Surrogate-model predictions

formula; functional; remark; interface separation energy [J m-2]
P-31c Ti6O(0001)/Cmc2_1 Si2N2O(010) interface; surrogate r²SCAN+rVV10; this method failed a lab check: work of separation; 3.67